Machine-learning estimates, not calculations

formula; symmetry; system; theory; remark; result
bixbyite In2O3; Ia-3; As-on-O substitution next to B on the In sublattice; surrogate HSE06; shallow levels aren't counted; +1/0 level below the conduction band minimum 0.34 eV
HfO2; Pca21; Sr_Hf-Mn_i pair; estimated HSE06; shallow levels aren't counted; distance of the +1/0 level below the conduction band 3.48 eV
4H-SiC; -; K on C's site next to Se on Si's site; estimated HSE06; shallow levels aren't counted; E_C − ε(-1/-2) 0.17 eV
Cu2O; Pn-3m; interstitial Co next to interstitial Cr; ML-predicted HSE06; shallow levels aren't counted; transition level below conduction band (+1/0) 0.5 eV
B4 ZnO; -; substitutional Ge on the Zn site as a nearest neighbour of F substituting for O; ML-HSE06; shallow levels aren't counted; +3/+1 level below the conduction band minimum 1.01 eV
diamond-cubic Ge; Fd-3m; substitutional As on the Ge site with interstitial Na as its nearest neighbour; ML-estimated HSE06; shallow levels aren't counted; CBM-referenced depth of ε(+2/0) 0.21 eV